Rough figures, taken from calculations and perturbed at random

Compound, Symmetry, Case, Theory, Result
Ga2O3, C2/m, "Mn migration by the interstitial mechanism, β-phase, charge +3, unpaired electrons: 4", approximate r²SCAN, migration barrier (along [0 1 0]) 0.22 eV
cubic Y2O3, -, pair made of interstitial O and a substitutional Si impurity at the Y site, approximate HSE06, transition level below conduction band (-1/-3) -0.07 eV